Machine-learning estimates, not calculations

- theta-Al2O3 (space group C2/m), H at an interstitial site adjacent to Ge occupying one Al site: ML-estimated HSE06 binding energy (positive if they attract) (Ge_Al(+1) + H_i(-1) → Ge_Al–H_i(0)) 1.23 eV
- tetragonal SrTiO3 (space group I4/mcm), O on Ti's site next to Zr on Ti's site: ML-predicted HSE06 Fermi-level-dependent binding energy at the host's own trapped hole's level 0.02 eV
- wurtzite ZnO (space group P63mc), nearest-neighbor pair of nitrogen replacing an oxygen atom and an Al_Zn substitution: ML-predicted HSE06 binding energy (positive if they attract) (between neutral defects) 1.99 eV
- InGaAs2 (space group P-4m2), interstitial Cd diffusion, ordered zinc-blende, charge +2: ML-r2SCAN rate-limiting migration barrier 0.72 eV